ML-r²SCAN+rVV10 on a learned potential's paths predicts that Cd interstitial migration in CdAl₂SnSb₄ (I4̄2m, no. 121) (ion charge: 2, path: the easiest) has a migration barrier of 0.47 eV.